# Output of a DFT surrogate for known or invented materials

At the ML-r²SCAN+rVV10 and r²SCAN level, Na6Sb3PtAu [P212121] shows a maximum thin-film energy harvesting figure of merit of 0.1 GPa. According to ML-DFT (r2SCAN), V5Rb3O14 [P1] has a maximum thin-film energy harvesting figure of merit of 1.8 GPa. At the ML-DFT (r2SCAN) level, Np3CuSnS7 [P63] shows a maximum thin-film energy harvesting figure of merit of 2.5 GPa. According to ML-PBEsol+U, IrNa3F7 [Cm] has a maximum thin-film energy harvesting figure of merit of 0.5 GPa. At the ML-DFT (r2SCAN) level, MgZnTe2 [Pmc21] shows a maximum thin-film energy harvesting figure of merit of 0.2 GPa. According to ML-DFT (r2SCAN), Er3Al6Cd4H3Se4O15 [I-43m] has a maximum thin-film energy harvesting figure of merit of 0.8 GPa. At the ML-DFT (r2SCAN) level, Pm3Si2O7F3 [P21] shows a maximum thin-film energy harvesting figure of merit of 2.7 GPa. At the ML-DFT (r2SCAN) level, ordered Mg0.5Zn0.5S [Pmn21] shows a maximum thin-film energy harvesting figure of merit of 1.7 GPa.